# Approximate values from a learned model for known or invented materials

GaN(10-10) covered by YRh5; ML-r²SCAN with HSE06 band edges (remark: this method failed a lab check); Schottky barrier height for electrons 1.20 eV
ZrIr2 on AlGaN2(0001); ML-r²SCAN with HSE06 band edges (remark: this method failed a lab check); Schottky barrier height for electrons 1.60 eV
GaP(001) covered by TaS2; ML-r²SCAN with HSE06 band edges (remark: this method failed a lab check); Schottky barrier height for electrons 1.15 eV
TiZn2 on 3C-SiC(001); ML-r²SCAN with HSE06 band edges (remark: this method failed a lab check); Schottky barrier height for electrons 0.28 eV
ZnO(000-1) covered by PtBi; ML-r²SCAN with HSE06 band edges (remark: this method failed a lab check); Schottky barrier height for electrons 0.86 eV
β-Ga2O3(100) covered by NbIr; ML-r²SCAN with HSE06 band edges (remark: this method failed a lab check); Schottky barrier height for electrons 0.34 eV
GaAs(110) covered by ScPd2Ga; ML-r²SCAN with HSE06 band edges (remark: this method failed a lab check); Schottky barrier height for electrons 0.49 eV
ZnO(000-1) covered by LaPb3; ML-r²SCAN with HSE06 band edges (remark: this method failed a lab check); Schottky barrier height for electrons 0.26 eV
AlN(000-1) covered by NiZn; ML-r²SCAN with HSE06 band edges (remark: this method failed a lab check); Schottky barrier height for electrons 3.15 eV
LaPt5 on InGaAs2(110); ML-r²SCAN with HSE06 band edges (remark: this method failed a lab check); Schottky barrier height for electrons -0.01 eV
TaNi2Ga on AlGaN2(10-10); ML-r²SCAN with HSE06 band edges (remark: this method failed a lab check); Schottky barrier height for electrons 1.73 eV
Si(110) covered by MoPt2Si3, with interfacial Se; ML-r²SCAN with HSE06 band edges (remark: this method failed a lab check); Schottky barrier height for electrons 0.39 eV
AlN(0001) covered by YIr; ML-r²SCAN with HSE06 band edges (remark: this method failed a lab check); Schottky barrier height for electrons 2.51 eV
N-terminated diamond(110) covered by Sc3In; ML-r²SCAN with HSE06 band edges (remark: this method failed a lab check); Schottky barrier height for electrons 2.73 eV
NiSi on 3C-SiC(001); ML-r²SCAN with HSE06 band edges (remark: this method failed a lab check); Schottky barrier height for electrons 0.53 eV
diamond(001) covered by TiIr; ML-r²SCAN with HSE06 band edges (remark: this method failed a lab check); Schottky barrier height for electrons 4.00 eV
6H-SiC(0001) covered by TiPt8; ML-r²SCAN with HSE06 band edges (remark: this method failed a lab check); Schottky barrier height for electrons 1.73 eV
BAs(001) covered by Ti2Pd3; ML-r²SCAN with HSE06 band edges (remark: this method failed a lab check); Schottky barrier height for electrons 1.23 eV
AlGaSb2(001) covered by ZrRh3; ML-r²SCAN with HSE06 band edges (remark: this method failed a lab check); Schottky barrier height for electrons 0.54 eV
Si(110) covered by LaPd5, with interfacial Pt; ML-r²SCAN with HSE06 band edges (remark: this method failed a lab check); Schottky barrier height for electrons 0.68 eV
GaAs(001) covered by TiIr3; ML-r²SCAN with HSE06 band edges (remark: this method failed a lab check); Schottky barrier height for electrons 0.60 eV
ZnSe(001) covered by ScRe2; ML-r²SCAN with HSE06 band edges (remark: this method failed a lab check); Schottky barrier height for electrons 0.83 eV
SiGe(001) covered by Zr; ML-r²SCAN with HSE06 band edges (remark: this method failed a lab check); Schottky barrier height for electrons 0.40 eV
GaN(0001) covered by Y3Ge5; ML-r²SCAN with HSE06 band edges (remark: this method failed a lab check); Schottky barrier height for electrons 1.02 eV
InAs(110) covered by Zr3Au; ML-r²SCAN with HSE06 band edges (remark: this method failed a lab check); Schottky barrier height for electrons -0.45 eV
Si(110) covered by Zr3Au, with interfacial W; ML-r²SCAN with HSE06 band edges (remark: this method failed a lab check); Schottky barrier height for electrons 0.35 eV
ScPt on AlP(001); ML-r²SCAN with HSE06 band edges (remark: this method failed a lab check); Schottky barrier height for electrons 0.40 eV
YB2 on AlGaN2(000-1); ML-r²SCAN with HSE06 band edges (remark: this method failed a lab check); Schottky barrier height for electrons 0.47 eV
Si(110) covered by Ni3Sn4; ML-r²SCAN with HSE06 band edges (remark: this method failed a lab check); Schottky barrier height for electrons 0.59 eV
AlN(000-1) covered by Zr3Au; ML-r²SCAN with HSE06 band edges (remark: this method failed a lab check); Schottky barrier height for electrons 1.20 eV
GaAs(110) covered by YIn3; ML-r²SCAN with HSE06 band edges (remark: this method failed a lab check); Schottky barrier height for electrons 0.53 eV
Hf3Si2 on AlGaSb2(110); ML-r²SCAN with HSE06 band edges (remark: this method failed a lab check); Schottky barrier height for electrons 0.41 eV